Estimates for ideal, clean interfaces

| crystal | method | remark | work of separation [J/m²] |
|---|---|---|---|
| TiO$_2$(112) [I4$_1$/amd] deposited on La$_2$Sn$_2$O$_7$(100) [Fd$\bar{3}$m] | ML-predicted r2SCAN+rVV10 | - | 1.74 |
| Pt(100) [Fm$\bar{3}$m] deposited on Ba$_3$MgNb$_2$O$_9$(01$\bar{1}$1) [P$\bar{3}$m1] | ML-predicted r2SCAN+rVV10 | this method failed a lab check: work of separation | 1.99 |
| R-3m PtCoO2(11-20) on P4/mmm PdHg(110) | ML-predicted r2SCAN+rVV10 | - | 1.76 |
| YP(100) [Fm$\bar{3}$m] deposited on VB(010) [Cmcm] | ML-predicted r2SCAN+rVV10 | - | 2.44 |
| Ta(100) [Im$\bar{3}$m] deposited on V$_5$Si$_3$(100) [I4/mcm] | ML-predicted r2SCAN+rVV10 | - | 5.74 |
| Pm-3m TiRe(100) on P-421m AgYTe2(001) | ML-predicted r2SCAN+rVV10 | this method failed a lab check: work of separation | 2.28 |
| RuAl(110) [Pm$\bar{3}$m] deposited on RbHoSe$_2$(10$\bar{1}$4) [R$\bar{3}$m] | ML-predicted r2SCAN+rVV10 | this method failed a lab check: work of separation | 1.29 |
| WTe$_2$(001) [Pmn2$_1$] deposited on MgAg(110) [Pm$\bar{3}$m] | ML-predicted r2SCAN+rVV10 | - | 0.78 |
| Ta$_2$Se(001) [P4/nmm] deposited on Ba$_4$As$_2$O(001) [I4/mmm] | ML-predicted r2SCAN+rVV10 | this method failed a lab check: work of separation | 0.45 |
| P-31m Ta2N(11-2-1) on I4/mcm Co2B(110) | ML-predicted r2SCAN+rVV10 | - | 4.49 |
| PtIn$_2$(110) [Fm$\bar{3}$m] deposited on Cu$_3$Au(100) [Pm$\bar{3}$m] | ML-predicted r2SCAN+rVV10 | - | 2.55 |
| HfRu(100) [Pm$\bar{3}$m] deposited on ZrSi$_2$(010) [Cmcm] | ML-predicted r2SCAN+rVV10 | - | 5.1 |
| Au(111) [Fm$\bar{3}$m] deposited on Co(10$\bar{1}$0) [P6$_3$/mmc] | ML-predicted r2SCAN+rVV10 | - | 3.08 |
| NiGe(101) [Pnma] deposited on SrCaGe(001) [Pnma] | ML-predicted r2SCAN+rVV10 | this method failed a lab check: work of separation | 1.76 |
| Ta$_2$GaC(0001) [P6$_3$/mmc] deposited on Cr(110) [Im$\bar{3}$m] | ML-predicted r2SCAN+rVV10 | - | 4.83 |
| Pt$_2$Si$_3$(0001) [P6$_3$/mmc] deposited on Pb(110) [Fm$\bar{3}$m] | ML-predicted r2SCAN+rVV10 | - | 1.58 |
| C2/m TaTe2(20-1) on P-3m1 Ta2C(01-11) | ML-predicted r2SCAN+rVV10 | - | 1.38 |
| TaAs(103) [I4$_1$md] deposited on HfB$_2$(10$\bar{1}$1) [P6/mmm] | ML-predicted r2SCAN+rVV10 | - | 2.5 |
| Cu(001) on LiNbO3(11−20) (lithium niobate structure) | ML-predicted r2SCAN+rVV10 | this method failed a lab check: a work of adhesion's change between two substrates | 0.91 |
| VNi$_3$(101) [I4/mmm] deposited on Co(10$\bar{1}$0) [P6$_3$/mmc] | ML-predicted r2SCAN+rVV10 | - | 5.56 |
| BaSrTi$_2$O$_6$(110) [I4mm] [perovskite (100)] deposited on La$_4$Ti$_3$O$_{12}$(10$\bar{1}$4) [R$\bar{3}$] | ML-predicted r2SCAN+rVV10 | - | 1.49 |
| KAgO(101) [I4/mmm] deposited on SnSe(111) [Cmcm] | ML-predicted r2SCAN+rVV10 | - | 0.55 |
| YGa$_2$(0001) [P6/mmm] deposited on Nb(110) [Im$\bar{3}$m] | ML-predicted r2SCAN+rVV10 | - | 3.19 |
| PbZrO$_3$(100) [Pbam] deposited on CsPbCl$_3$(110) [Pm$\bar{3}$m] | ML-predicted r2SCAN+rVV10 | - | 0.39 |
| P3121 BaZnO2(10-10) on R3c Ag3AsSe3(11-20) | ML-predicted r2SCAN+rVV10 | - | 0.98 |
| Pnma MoGe2(001) on P42/mnm CoF2(100) | ML-predicted r2SCAN+rVV10 | this method failed a lab check: work of separation | 0.99 |
| TiRe(110) [Pm$\bar{3}$m] deposited on Nb$_3$Sn(100) [Pm$\bar{3}$n] | ML-predicted r2SCAN+rVV10 | - | 4.47 |
| Al(111) [Fm$\bar{3}$m] deposited on Li$_2$AgSb(110) [F$\bar{4}$3m] | ML-predicted r2SCAN+rVV10 | this method failed a lab check: work of separation | 1.07 |
| Re(10$\bar{1}$1) [P6$_3$/mmc] deposited on MoO$_2$(10$\bar{1}$) [P2$_1$/c] | ML-predicted r2SCAN+rVV10 | - | 3.59 |
| Ga(010) on RhSi(110) | ML-predicted r2SCAN+rVV10 | this method has passed no lab check, and failed one on pairs that react | 2.14 |
| ZnP$_2$(001) [P4$_3$2$_1$2] deposited on PrN(100) [Fm$\bar{3}$m] | ML-predicted r2SCAN+rVV10 | - | 1.11 |
| SrGeTeO$_6$(11$\bar{2}$0) [P312] deposited on BeAl$_2$O$_4$(100) [Pnma] | ML-predicted r2SCAN+rVV10 | - | 2.08 |